Estimates for ideal, clean interfaces

* Pt(111)/ZrSi(111) interface: ML-r2SCAN+rVV10 (remark: this method has passed no lab check, and failed one on pairs that react) work of separation 4.6 J/m²
* PtSn(10-10) (P63/mmc) on top of CrB(111) (Cmcm): ML-r2SCAN+rVV10 work of separation 1.9 J/m²
* Mn2Au(110) (I4/mmm) on top of LaCuO2(01-12) (R-3m): ML-r2SCAN+rVV10 (remark: this method failed a lab check: work of separation) work of separation 1.2 J/m²
* Ti2GaN(0001) (P63/mmc) on top of BN(111)A (F-43m): ML-r2SCAN+rVV10 (remark: this method failed a lab check: work of separation) work of separation 5 J/m²